Throughout this document, values are a machine-learned model's estimates of what the named functional would produce, not calculations or measurements. Some random noise has been added.

Evaluating the impurity-modified work of separation for an overlayer of Sn(100) on W-ended CuAl2-type W2B(001) with 9.7 O atoms per square nanometre at the buried interface (remark: this method has passed no lab check, and failed one on pairs that react) with surrogate r2SCAN+rVV10 gives about 0.83 J/m2.
When Cu at an interstitial site paired with an interstitial Cr atom at nearest-neighbour distance in zinc-blende CdTe is treated with surrogate HSE06, the defect-pair binding energy (all species neutral, positive for attraction) is 1.00 eV.
Turning to a single Al interstitial as a nearest neighbour of the C_Zn substitutional defect in zinc-blende ZnS, the surrogate HSE06 pair stabilization energy (energy saved by combining two neutral defects into a neutral complex) amounts to 5.0 eV.
Here the segregation energy (energy change on moving the dopant from inside the semiconductor to its most stable interface site) for the TaRh3/Si(001) interface with Sn on the Si sublattice (remark: an idealized interface) is given by surrogate r2SCAN as -0.8 eV.
The surrogate HSE06 value of the pair binding energy (energy of the isolated neutral defects minus that of the neutral pair) for the nearest-neighbour pair of B at an interstitial site and an interstitial Pd atom in germanium is about 1.1 eV.
